Surrogate-model predictions

## SrPd5 (10-10) (P6/mmm) deposited on SnSe (100) (Pnma)
ML-predicted r²SCAN+rVV10 results
remark: this method failed a lab check: work of separation
work of separation: 1.9 J/m²

## Rh2P (100) (Fm-3m) deposited on RbF (100) (Fm-3m)
ML-predicted r²SCAN+rVV10 results
remark: this method failed a lab check: work of separation
work of separation: 0.61 J/m²

## Bi12SiO20 (110) (I23) deposited on Cs2PtCl6 (110) (Fm-3m)
ML-predicted r²SCAN+rVV10 results
work of separation: 0.27 J/m²

## P212121 BeO2H2(001) on R3m GeTe(11-20)
ML-predicted r²SCAN+rVV10 results
work of separation: 0.34 J/m²